Neural-network predictions for possibly hypothetical materials (not calculations):

amorphous Zn53Sb47 oxide was studied in ML-r²SCAN+rVV10 (remark: a learned potential made the glass), where its density ρ equals 5.9 g/cm3.

Within ML-r²SCAN+rVV10, Ag(001) on BeO(10−10) (wurtzite structure) (remark: this method failed a lab check) is found to have a work of interfacial separation per unit area of 0.6 J m-2.